Calculated results with some random noise added

When a vacant O site complexed with Sr substituting for Zr in monoclinic ZrO2 is calculated with approximate HSE (remark: the host may rearrange around Sr_Zr–v_O(+2)), the transition level above valence band (+2/0) is 1.51 eV. We ran approximate HSE on S substituting for O complexed with C substituting for O in monoclinic HfO2 (remark: a level of C_O–S_O may be missing) and found that its transition level below conduction band (0/-2) is 1.98 eV. We ran approximate HSE on F on N's site next to Mn on Ga's site in wurtzite GaN (space group P63mc) and found that its binding energy (positive if they attract) (F_N(+2) + Mn_Ga(0) → F_N–Mn_Ga(+2)) is 0.48 eV. We ran approximate HSE on Cl substituting for S in tungstenite (WS2) (space group P63/mmc, No. 194) (remark: at or just beyond a band edge in HSE06) and found that its transition level above valence band (0/-1) is 2.03 eV. We ran approximate HSE on Mg substituting for Ti complexed with Mg substituting for Ti in anatase TiO2 (space group I41/amd, No. 141) and found that its binding energy (positive if they attract) (Mg_Ti(-2) + Mg_Ti(-2) → Mg_Ti–Mg_Ti(-4)) is -0.65 eV. When C on N's site next to P on Si's site in beta-Si3N4 (space group P63/m) is calculated with approximate HSE, the binding energy (positive if they attract) (between neutral defects) is 4.08 eV. When N on O's site next to Zn on Sn's site in rutile SnO2 (space group P42/mnm) is calculated with approximate HSE (remark: N_O–Zn_Sn(+5) may not be converged), the transition level below conduction band (+5/+3) is 3.1 eV. When S substituting for C complexed with P substituting for Si in 4H-SiC is calculated with approximate HSE, the binding energy (positive if they attract) (Fermi level at the conduction band's bottom) is 1.02 eV.